Estimates, from a fitted model

For each compound: ML-estimated enthalpy of formation ΔH_f [eV/at.]; ML-estimated volume per atom [Å³]; ML-estimated melting point [K]
Si$_{0.2111}$B$_{4.0109}$C -0.10, 8.04, 2411
Hf$_2$Mo -0.13, 19.86, 2137
Nb2Fe -0.05, 15.57, 1850
Ni12SnPt4 -0.12, 12.42, 1603
NbO$_4$Pr -3.39, 13.57, 1984
tetragonal Sn$_2$V$_3$ [P4/m] -0.17, 16.94, 1581
Ga$_3$Na$_3$O$_{12}$Te$_2$Tl$_4$ -1.53, 16.93, 1023
Ca6GeO8 [Fm-3m] -3.10, 13.72, 2257
HO$_4$Re -1.43, 13.43, 507
Ho$_5$Mn$_{24}$ -0.12, 15.58, 1441
N$_2$O$_2$Si$_2$Sr -2.35, 12.65, 1858
Ag$_2$CaF$_6$ -2.25, 14.25, 944
Ag$_3$F$_{21}$I$_2$Sn$_7$ -2.09, 17.82, 627
Au$_4$CaMg$_2$ -0.60, 19.28, 1198
Cr$_2$Hf$_{15}$Sn$_9$ -0.50, 20.8, 1985
monoclinic AuS$_4$Ta [P2/c] -0.60, 21.0, 1174
CoSe$_3$ -0.34, 18.64, 1091
IrSiTl$_3$Tm -0.33, 21.5, 1164
Ni$_5$O$_{12}$ -0.67, 9.67, 1158
FeP$_5$Ti -0.60, 14.01, 1454
H$_2$Ta -0.16, 7.77, 1309
F$_4$NaTb -3.99, 12.92, 1229
MgH8Br2O4 -1.25, 11.96, 559
ErSmO3 -3.86, 14.22, 2460